Estimated by a model fitted to DFT

Crystal & Method & Work of separation [J/m²] \\
\hline
film of trigonal IrGe₄ (101̄1) on hexagonal MoP (101̄0) & estimated r2SCAN+rVV10 & 1.99 \\
Cmcm NaAlF4(010) on R-3m BaSiF6(10-10) & estimated r2SCAN+rVV10 & 0.26 \\